# Output of a DFT surrogate for possibly hypothetical materials (not simulated directly)

With ML-r²SCAN and r²SCAN+rVV10, we obtain for Mo2 Se3 Te1 in Cmce, No. 64 a total (electronic + ionic) dielectric constant of 13.7.
Calculations on Ce2 Cs4 Hg1 La2 Se11 Zn2 in P-1, No. 2 with ML-r²SCAN and r²SCAN+rVV10 yield a total (electronic + ionic) dielectric constant of 11.8.
With ML-r²SCAN+U, with HSE06's ε∞, we obtain for B2 Ni1 O6 Zr1 in R-3, No. 148 a total (electronic + ionic) dielectric constant of 11.9.
Calculations on BaTeO4 in Pbcn with ML-r2SCAN yield a total (electronic + ionic) dielectric constant of 10.0.
Calculations on zircon-type YVO<sub>4</sub> with ML-HSE06 yield a total (electronic + ionic) dielectric constant of 11.1.
With ML-r²SCAN and r²SCAN+rVV10, we obtain for Au1 Cs1 In2 S4 in P-3m1, No. 164 a total (electronic + ionic) dielectric constant of 10.2.
With ML-r²SCAN+U, with HSE06's ε∞, we obtain for O11 P2 V3 in P2<sub>1</sub>/c, No. 14 a total (electronic + ionic) dielectric constant of 10.1.
Calculations on Hf1 O16 Sn7 in Immm, No. 71 with ML-r²SCANh yield a total (electronic + ionic) dielectric constant of 12.2.